Values estimated by a neural network for real and hypothetical materials.

Formula, Space group, Method, Lowest plasma frequency [eV]
Fe1 Mg1 Ti2, No. 12, ML-r2SCAN, 1.86
As2 La1 Y1, No. 123, ML-r2SCAN+rVV10, 0.88
HfMo2Ga, Ama2, ML-r2SCAN, 2.80
O1 Sc6 Ti2, No. 12, ML-r2SCAN, 1.12
C5 Ti5 V1, No. 12, ML-r2SCAN, 2.80
Ag3 Ca4 Rh1, No. 166, ML-r2SCAN, 4.92
Rh7 Sn3, No. 12, ML-r2SCAN, 2.25
Ba3Ti6Si2Ag16, Pmm2, ML-r2SCAN, 1.24
Ni5Au2Ga2, P-1, ML-r2SCAN, 3.70
Mg1 Si1, No. 63, ML-r2SCAN, 4.11
Al12 Mg3 Pd4 Sr9, No. 51, ML-r2SCAN, 1.34
HfZr2Co, C2/m, ML-r2SCAN, 2.02
Au1 Pd2 Sc4 Zn1, No. 166, ML-r2SCAN, 4.72
Os3 Ru1 Si4, No. 36, ML-r2SCAN, 2.38
Br1 Mg1 Mn1, No. 11, ML-r2SCAN, 0.58
ordered CuAu₂Zn₀.₅Mg₀.₅, No. 166, ML-r2SCAN, 7.95